Every entry in this file is a machine-learned estimate of what the listed functional would return, not a calculated or measured result. Some random noise has been added.

If estimated r²SCAN is used for Sc at an interstitial site at the plane of contact between Yb3Si5 and Ge(001) (remark: an idealized interface), the resulting dopant segregation energy (positive if the dopant prefers the semiconductor interior to every interface site) is -0.9 eV.
We report the estimated HSE06 pair binding energy for neutral defects (positive = bound) for the complex formed by a copper substitutional on germanium and a vanadium interstitial defect in zinc-blende Si0.5Ge0.5 (ordered alloy) as 2.3 eV.
With estimated HSE06, the pair binding energy (positive = bound) for neutral defects for Mo on Ge's site next to Se on Ge's site in diamond-cubic Ge (Fd-3m) is 1.8 eV.
In the case of the interface between TiN(001) and ZrO2(210) (polar orthorhombic hafnia structure) containing C at a dose of 4.3e14 cm^-2 (remark: not checked against measurements), the relaxed adhesion energy (work per area to split the interface, minimized over which surface keeps the impurity) from estimated r²SCAN is 0.7 J/m^2.
Method: estimated HSE06; property: neutral-pair binding energy (positive when the pair is more stable than its separate neutral parts); structure: a single Ti adatom immediately neighbouring Cr on the W sublattice in 1L WS2; value: about 2.23 eV.
For the Os(0001)-on-RuSi(110) (caesium chloride structure) interface carrying 2.4e14 atoms/cm² of F (remark: not checked against measurements), the estimated r²SCAN relaxed separation work (lower of the values for leaving the impurity on the film or on the substrate) is 2.2 J/m^2.
The work of separation obtained with estimated r2SCAN+rVV10 for Hf(0001) on ZrO2(210) (polar orthorhombic hafnia structure) with a sheet density of 3.4e14 Cl atoms per cm² trapped beneath the film (remark: this method failed a lab check: a work of adhesion's change between two substrates) is 1.1 J/m^2.
For the sequential binding energy (energy with which the preformed neutral cluster holds one further neutral interstitial) for the Zn interstitial held at a cluster of one S substituted next to a vacancy in Si, the estimated HSE06 value is 4.92 eV.
The interfacial work of separation (both surfaces relaxed, impurity retained by the one that binds it more strongly) obtained with estimated r2SCAN+rVV10 for a film of Ir(111) on Sr-terminated SrHfO3(010) (orthorhombic perovskite structure) with 5.0 F atoms per square nanometre at the interface (remark: this method failed a lab check: a work of adhesion's change between two substrates) is 1.3 J/m^2.
Estimated HSE06 predicts the binding energy (positive if they attract) (between neutral defects) for substitutional Re adjacent to an interstitial Ti atom in α-Ge to be 2.4 eV.
If estimated r²SCAN is used for the ZrGe2/SiGe(001) interface with interstitial Ti (remark: an idealized interface), the resulting energy of segregation (dopant at the optimal interface site minus dopant in the semiconductor) is about -2.0 eV.
